# Output of a DFT surrogate for known or invented materials

We ran ML-r²SCAN+rVV10 on La2Y3Ag3Te6S3 (P212121) (remark: without LO-TO splitting) and found that its highest Γ-point phonon frequency is 287 cm^-1.
When the orthorhombic GaRe₄Si₇Rh₄(113) surface (Amm2) is calculated with ML-r2SCAN, the WF is 4.82 eV.
When SrZr0.25Ti0.75O3/Sr0.5Pb0.5ZrO3 on BaHf0.25Ti0.75O3(001) is calculated with an ML model of a dielectric-dependent hybrid + SOC (remark: this method failed a lab check), the CBO (second layer − the first layer) is 1.38 eV.
We ran ML-r2SCAN on AuSn on InGaAs2(110) and found that its interfacial energy γ is 0.57 J/m^2.
We ran ML-r²SCAN+rVV10 on amorphous Sb17Ge14Te69 (remark: a learned potential made the glass) and found that its elastic modulus is 21.1 GPa.
When trigonal KNiAlNb₃O₉ (P3m1) is calculated with ML-r2SCAN, the predicted energy gap is 0.00 eV.
When monoclinic C₆H₆CaCl₂S₂O (Pc) is calculated with ML-r²SCAN and r²SCAN+rVV10, the static dielectric constant is 4.60.
We ran ML-r²SCAN+rVV10 on Sr8Mg4Ge3PbSe16 (P-1) and found that its E_form is -1.62 eV atom⁻¹.
We ran ML-r²SCAN with HSE06 band edges on the ZnS(110)/HfGe interface (remark: this method failed a lab check) and found that its Schottky barrier to the conduction band is 1.09 eV.
We ran ML-PBEsol on orthorhombic Y₄IrGa₃ (Pmm2) and found that its room-temperature resistivity is 84 μΩ cm.
When Nb3Ga on InAlAs2(001) is calculated with ML-r²SCAN with HSE06 band edges (remark: this method failed a lab check), the Schottky barrier to the conduction band is 0.54 eV.
We ran ML-r2SCAN on orthorhombic Ni₃Ge₂Sb₄Au₃ (Pmmm) and found that its E_form is -0.07 eV atom⁻¹.
When FeCo(110) (Pm3̄m)/BaPdS₂(010) (Cmcm) is calculated with ML-r²SCAN+rVV10 (remark: this method failed a lab check), the interfacial work of separation is 1.60 J/m^2.
When La3BiSe6 (Pnnm) is calculated with ML-r2SCAN, the E_form is -1.87 eV atom⁻¹.
We ran ML-r²SCAN+rVV10 on Sr5SeTe4 (C2/m) (at 300 K) and found that its isotope-pure lattice thermal conductivity (LTC) is 6.2 W m-1 K-1.
When trigonal Hf₁₅Sn₅Se₁₆S₂₄ (P3̄m1) is calculated with ML-r²SCAN+rVV10, the E_form is -1.39 eV atom⁻¹.
When the monoclinic Pt₄Zn₅Ga₂(001) surface (P2/m) is calculated with ML-r2SCAN, the WF is 4.45 eV.
When the ZnSe(110)/TiC interface is calculated with ML-r2SCAN, the interfacial energy γ is 0.36 J/m^2.
When the (2-1-12) surface of Cr6GaN (P-31c) is calculated with ML-r2SCAN, the E_ads(H) from r2SCAN is -0.85 eV.
When trigonal SbC₃O₃Cl₂ (P3₁) is calculated with ML-PBE0, the predicted energy gap is 4.32 eV.
When the Si₀.₀₆₂₅Ge₀.₉₃₇₅/Ge heterojunction on a (001) Si₀.₇₅Ge₀.₂₅ substrate is calculated with ML-HSE06 + SOC (remark: this method failed a lab check), the VBO (first layer − the second layer) is -0.07 eV.
We ran ML-r2SCAN on rhombohedral LiHg₂AlS₄ (R3) and found that its static dielectric constant is 13.5.
When I4/mmm In(101) on F-43m GaAs(110) is calculated with ML-r²SCAN+rVV10 (remark: this method failed a lab check), the interfacial work of separation is 0.77 J/m^2.
We ran ML-r²SCAN and r²SCAN+rVV10 on Zn3Cd4Hg2Se4S3O2 (C2/c) and found that its ion-clamped dielectric constant is 7.01.